Estimated by a model fitted to DFT

ML-predicted r²SCAN+rVV10 predicts that hexagonal PtSb (10$\bar{1}$0)/cubic chromium (111) has a work of separation of 2.99 J/m². ML-predicted r²SCAN+rVV10 gives Pm-3m HoRh(110) on P63/mmc BN(0001) (remark: this method failed a lab check: work of separation) a work of separation of 0.53 J/m².